formula	space group	system	functional	VBM depth below vacuum [eV]
C6H8ClNO	P21/c	(10-2) facet, from the bulk band edges	ML-r²SCAN	6.0